compound & functional & remark & hole barrier from the first layer into the second [eV] \\
\hline
PbTiO3/K0.5Ag0.5Ta0.5Nb0.5O3 heterojunction, strained to Sr0.5Pb0.5Hf0.5Ti0.5O3 (001) & an ML model of a dielectric-dependent hybrid + SOC & this method failed a lab check & 0.77 \\
Ba0.5Sr0.5TiO3/SrGeO3 on La0.5Y0.5ScO3(001) & an ML model of a dielectric-dependent hybrid + SOC & this method failed a lab check & 0.09 \\
β-Al0.25In0.25Ga1.5O3/β-(AlxGa1−x)2O3 (x = 0.625) heterojunction, strained to β-Al0.5Ga1.5O3 (001) & an ML model of a dielectric-dependent hybrid + SOC & this method failed a lab check & 0.25 \\
SrSnO3/SrHfO3 heterojunction, strained to LaScO3 (001) & an ML model of a dielectric-dependent hybrid + SOC & this method failed a lab check & -0.13 \\
K0.5Na0.5Ta0.75Sb0.25O3/Ba0.5Sr0.5TiO3 on BaSn0.25Ti0.75O3(001) & an ML model of a dielectric-dependent hybrid + SOC & this method failed a lab check & -0.60 \\
KNbO3/Y0.5Bi0.5Ga0.75Lu0.25O3 heterojunction, strained to Y0.5Bi0.5Ga0.75Lu0.25O3 (001) & an ML model of a dielectric-dependent hybrid + SOC & this method failed a lab check & -0.98 \\
Sr0.5Pb0.5Zr0.25Sn0.75O3/Ba0.5Pb0.5Hf0.25Sn0.75O3 heterojunction, strained to SrZr0.25Ti0.75O3 (001) & an ML model of a dielectric-dependent hybrid + SOC & this method failed a lab check & 0.41 \\
KNbO3/Sr0.5Pb0.5Hf0.75Ge0.25O3 heterojunction, strained to YLuO3 (001) & an ML model of a dielectric-dependent hybrid + SOC & this method failed a lab check & -0.61 \\
Sr0.5Pb0.5HfO3/PbHf0.75Ti0.25O3 on YInO3(001) & an ML model of a dielectric-dependent hybrid + SOC & this method failed a lab check & -0.03 \\
Ba0.5Ca0.5Zr0.75Ge0.25O3/YScO3 on Sr0.5Ca0.5ZrO3(001) & an ML model of a dielectric-dependent hybrid + SOC & this method failed a lab check & -0.59 \\
YLuO3/SrHfO3 heterojunction, strained to Ca0.5Pb0.5Zr0.5Sn0.5O3 (001) & an ML model of a dielectric-dependent hybrid + SOC & this method failed a lab check & 0.98 \\
β-AlGaO3/β-Al1.5Ga0.5O3 on β-Ga2O3(001) & an ML model of a dielectric-dependent hybrid + SOC & this method failed a lab check & 0.17 \\